Estimated by a model fitted to DFT

ZnO, complex of an interstitial C atom and substitutional C on the O site (C(i)–C(O)) by ML-predicted DFT-HSE06 (remark: shallow levels aren't counted) -> (2+/3+) level's depth below the conduction band minimum 2.43 eV
quartz-type GeO2, complex of substitutional Ta on the Ge site and substitutional F on the O site (TaGe–FO) by ML-DFT-HSE06 (remark: shallow levels aren't counted) -> (0/2+) level's depth below the conduction band minimum 2.22 eV
GaN, complex of substitutional W on the Ga site and substitutional Cd on the Ga site (WGa–CdGa) by ML-DFT-HSE06 (remark: shallow levels aren't counted) -> (0/1+) level's depth below the conduction band minimum 0.84 eV
α-Al2O3, complex of an interstitial C atom and substitutional In on the Al site (C(i)–In(Al)) by surrogate DFT-HSE06 (remark: shallow levels aren't counted) -> (0/1+) level's depth below the conduction band minimum 4.25 eV